Every entry in this file is a machine-learned estimate of what the listed functional would return, not a calculated or measured result. Some random noise has been added.

According to surrogate HSE06, the neutral complex binding energy for the nearest-neighbour configuration of one Co atom in place of a host B atom and an empty B lattice site in zinc-blende BAs equals 2.2 eV.
In surrogate HSE06, the neutral-pair binding energy associated with an extra H atom between lattice sites immediately neighbouring the Bi_Ge substitutional defect in quartz-type GeO2 is 1.96 eV.
Note on the nearest-neighbour pair of a single Zn interstitial and a single Ti atom replacing Zn in ZnO (remark: all defects neutral): pairwise binding energy with surrogate HSE06 is about -0.1 eV.
The predicted binding energy (neutral pair relative to its separate neutral parts, positive if bound) for an extra Mn atom between lattice sites adjacent to Li at a site normally held by In in InP (F-43m), using surrogate HSE06, is about 2.09 eV.
In the surrogate HSE06 description of N at a site normally held by S and one Ta atom adsorbed on the sheet in adjacent positions in the monolayer WS2 lattice, the neutral binding energy (referenced to the two isolated neutral defects, positive if pairing is favoured) is about 1.5 eV.
Going by surrogate HSE06, the neutral-pair binding energy (positive when the pair is more stable than its separate neutral parts) for a complex of substitutional C on the N site and the Mn-on-B substitution at nearest-neighbour separation in cubic BN should be about 1.6 eV.
Modelling rutile GeO2 with Cl substituting for O sitting right next to the Ca_Ge substitutional defect with surrogate HSE06, one finds that the neutral binding energy (referenced to the two isolated neutral defects, positive if pairing is favoured) is 4.0 eV.
The surrogate HSE06 prediction for the binding energy of the first-neighbour pair formed by C at a site normally held by O and substitutional C on the O site in In2O3 (remark: all defects neutral) is 3.79 eV.
The value we adopt for the surrogate HSE06 pair binding energy (neutral charge states, negative if unbound) of SrTiO3 with a single Bi atom replacing O sitting right next to a single Mo atom replacing Sr is 4.9 eV.
The surrogate HSE06 data give the binding energy (neutral pair relative to its separate neutral parts, positive if bound) for monolayer MoTe2 with an extra Mo atom on the monolayer sitting right next to the Ag adatom as 1.5 eV.
If you need the pair binding energy (neutral charge states, negative if unbound) for a defect pair in SiO2 (P3221) with the Au_Si substitutional defect next to F at an interstitial site, surrogate HSE06 gives about 2.15 eV.
The table lists the surrogate HSE06 pairwise binding energy for the Se-on-S substitution with vanadium on the Mo sublattice as its nearest neighbour in bulk 2H-MoS2 (remark: all defects neutral) as about -0.1 eV.
Question: For a complex of As on the O sublattice and Te occupying one O site at nearest-neighbour separation in SnO (P4/nmm), what is the neutral complex binding energy in surrogate HSE06? Answer: 0.2 eV.
